Neural-network predictions (not first-principles results)

Calculations on triclinic ordered Zr$_{0.9375}$Ti$_{0.0625}$O$_2$ (P-1, No. 2) with ML-hybrid DFT (HSE06) yield an estimated band gap of 4.64 eV.
With ML-hybrid DFT (HSE06), we obtain for orthorhombic Ge2 O1 Se1 (Pmc2$_1$, No. 26) an estimated band gap of 1.70 eV.
Calculations on RbIBr4 (C2/c) with ML-hybrid DFT (HSE06) yield an estimated band gap of 2.88 eV.
Calculations on tetragonal Cr1 Ge7 P32 Sr28 (I4$_1$/amd, No. 141) with ML-hybrid DFT (HSE06) yield an estimated band gap of 0.50 eV.
With ML-hybrid DFT (HSE06), we obtain for tetragonal Ag2 Ba1 O12 P4 (P4/nbm, No. 125) an estimated band gap of 4.66 eV.
Calculations on tetragonal C$_3$H$_6$ON$_2$ (I4$_1$/a, No. 88) with ML-hybrid DFT (HSE06) yield an estimated band gap of 6.59 eV.
Calculations on Bi2NaO2(BO3) (Pbam) with ML-QSGW yield an estimated band gap of 4.72 eV.
With ML-hybrid DFT (HSE06), we obtain for triclinic Al2 Ba3 Ca2 Mg1 Sb6 (P-1, No. 2) an estimated band gap of 0.92 eV.